Estimated by a model fitted to DFT

Task: estimate the ML-predicted DFT-HSE06 result for a C_B-Mn_i pair in h-boron nitride [P63/mmc].
Answer: E_b (C_B^{0} + Mn_i^{0} → (C_B–Mn_i)^{0}, positive = bound) 1.79 eV

Task: estimate the ML-estimated DFT-HSE06 result for In on Hf's site next to Sr on Hf's site in HfO2 [Pca21].
Answer: E_b (In_Hf^{-1} + Sr_Hf^{+1} → (In_Hf–Sr_Hf)^{0}, positive = bound) 0.6 eV

Task: estimate the ML-predicted DFT-HSE06 result for Bi on Si's site next to interstitial Cu in diamond cubic Si [Fd-3m].
Answer: E_b (Fermi energy at the valence band edge, positive = bound) -0.39 eV

Task: estimate the surrogate DFT-HSE06 result for La on Ga's site next to Ti on Ga's site in β-Ga2O3 [C2/m].
Answer: E_b (La_Ga^{+1} + Ti_Ga^{+1} → (La_Ga–Ti_Ga)^{+2}, positive = bound) -0.04 eV

Q: What does ML-DFT-HSE06 give for a Li_Al-Zn_Al pair in theta-aluminum(III) oxide (remark: shallow levels aren't counted)?
A: The ε(-2/-3) − E_v is 2.46 eV.

Q: What does surrogate DFT-r2SCAN give for Ta migration by the interstitial mechanism in SiC [P63mc] (4H, charge +3)?
A: The migration barrier is 2.27 eV.

Q: What does estimated DFT-HSE06 give for a B_Zr-Cl_O pair in monoclinic zirconium(IV) oxide (remark: shallow levels aren't counted)?
A: The ε(0/-1) − E_v is 4.92 eV.

Q: What does ML-estimated DFT-HSE06 give for a Si_Zr-O_i pair in ordered Hf0.5Zr0.5O2 [Pc] (an ordered alloy) (remark: shallow levels aren't counted)?
A: The ε(+2/+1) − E_v is 1.08 eV.

Task: estimate the estimated DFT-HSE06 result for a Lu_Si-Li_i pair in α-quartz silicon(IV) oxide [P3221].
Answer: E_b (Lu_Si^{-1} + Li_i^{+1} → (Lu_Si–Li_i)^{0}, positive = bound) 1.46 eV

Task: estimate the ML-estimated DFT-HSE06 result for a Si_Ga-Zr_Ga pair in hexagonal gallium mononitride.
Answer: E_b (Fermi energy at mid-gap, positive = bound) -0.38 eV